Within ML-RPBE, a Li₂Ta₁₈ZnTe₉(1 0 0) slab (#11) is found to have a nitrogen adsorption energy calculated with the RPBE functional of 0.12 eV.

Within ML-r2SCAN, Mn and Sb on each other's sites in Yb3Mn3SbC (C2/m) (charge: 0) is found to have a formation energy of a close antisite pair of 2.41 eV.

a Nb₃Ni₃C(1 1 0) slab (#227) was studied in an ML model of the study of adsorption in HSE06+D4 (starting from r2SCAN+rVV10's structures), where its adsorption energy ΔE_S calculated with HSE06+D4 equals -3.53 eV.

a-Zr–Ga–O (20.5 at.% Zr, 15.4 at.% Ga and 64.1 at.% O) was studied in ML-r2SCAN+rVV10 (remark: a learned potential made the glass), where its mass density equals 5.35 g cm⁻³.

Within ML-r2SCAN+rVV10, Pd(001) on MgGa2O4(001) (spinel structure) (remark: this method failed a lab check) is found to have a separation work of 1.15 J/m2.

the Ti₂Ga/3C-SiC (001) contact was studied in ML-r2SCAN, where its specific interfacial energy equals 1.58 J/m2.

F-43m AlAs(100) on P63/mmc AuSn(0001) was studied in ML-r2SCAN+rVV10 (remark: this method failed a lab check), where its ideal work of separation (W_sep) equals 1.90 J/m2.

Pd2B on ZnS(110) was studied in ML-r2SCAN, where its specific interfacial energy equals 1.00 J/m2.

Within ML-r2SCAN+U, ZnMnV₄O₁₂ (#5) is found to have a hole effective mass m_h* of 11.6 m_e.

Within ML-r2SCAN+rVV10, a Rb₄PdRuO₆(1 0 1̄) slab (#5) is found to have a surface energy γ of 0.52 J/m2.

Gd₂O₂Se (#164) was studied in ML-HSE06, where its high-frequency dielectric constant equals 5.10.

Within ML-r2SCAN, Cu₄NiPd₃O₈ (#62) (remark: without LO-TO splitting) is found to have a highest Γ-point phonon frequency of 642 1/cm.

KCdF4 (P21/c) was studied in ML-r2SCAN, where its effective mass of electrons equals 9.4 m_e.

a Ta₄Nb₅Mo(1 0 2) slab (#123) was studied in ML-PBEsol, where its work function Φ equals 4.46 eV.

Within ML-r2SCAN+rVV10, amorphous Ge36Si17As11Te36 (remark: a learned potential made the glass) is found to have a formation energy per atom of 0.08 eV per atom.

Within ML-r2SCAN+rVV10, C26H46Ge2 (Pbam) is found to have a hole effective mass m_h* of 5.0 m_e.